# Output of a DFT surrogate for real and hypothetical materials

We ran ML-r2SCAN meta-GGA on rhombohedral BaMgO$_8$S$_2$ (R$\bar{3}$, No. 148) (at 300 K) and found that its Wigner coherence term as a percentage of total κ$_L$ is 9.0.

When orthorhombic Be$_2$K$_2$O$_{11}$Si$_3$Zn$_2$ (Imma, No. 74) (at 300 K) is calculated with ML-r2SCAN meta-GGA, the Wigner coherence term as a percentage of total κ$_L$ is 23.7.

We ran ML-r2SCAN meta-GGA on monoclinic OSeTl (P2$_1$/c, No. 14) (at 300 K) and found that its Wigner coherence term as a percentage of total κ$_L$ is 25.6.

When monoclinic C$_{14}$H$_{10}$O$_4$ (P2/c, No. 13) (at 300 K) is calculated with ML-r²SCAN+rVV10, the Wigner coherence term as a percentage of total κ$_L$ is 14.9.